Machine-learning estimates for possibly hypothetical materials:

| compound | symmetry | system | theory | remark | result |
|---|---|---|---|---|---|
| Ga0.125In0.875As–MgSe heterointerface grown on InP(001) | - | - | ML-HSE06 with spin–orbit coupling | this method failed a lab check | band offset VBM(first layer) − VBM(second layer) 1.90 eV |
| Gd3Ni7B2 | P6_3/mmc | - | ML-r²SCAN, quasi-harmonic to first order | - | mean linear thermal expansion coefficient at 300 K from r2SCAN 10.8 10⁻⁶/K |
| Ba2PbNdN6 | R-3 | - | ML-r²SCAN | - | ΔEf -0.55 eV per atom |
| Sr6RhBi2 | P-62m | (20-21) facet | ML-r²SCAN+rVV10 | - | vacuum work function 2.62 eV |